Estimated by a model fitted to DFT

We ran ML-predicted r2SCAN+rVV10 on P4/mbm Nb3B2(100) on P63/mmc Tc(10-10) and found that its work of separation is 5.29 J/m².
We ran ML-predicted r2SCAN+rVV10 on thallium(10-10) [P63/mmc] covered by scandium monosulfide (100) [Fm-3m] and found that its work of separation is 0.62 J/m².